According to ML-DFT-r2SCAN, a-Zn₀.₃₉Al₀.₂₂Sn₀.₂₁In₀.₁₈O₁.₄₁ (remark: a learned potential made the glass) has a static dielectric constant of 13.2. At the ML-DFT-r2SCAN level, amorphous Ge29W45S26 (remark: a learned potential made the glass) shows a static dielectric constant of 17.6. At the ML-DFT-r2SCAN level, a-Si₀.₅Al₀.₄₂B₀.₀₈O₁.₇₅ (remark: a learned potential made the glass) shows a static dielectric constant of 5.17. At the ML-DFT-r2SCAN level, a-Si₀.₉₅Zr₀.₀₅OxNy (N/(N+O) = 0.45) (remark: a learned potential made the glass) shows a static dielectric constant of 6.50.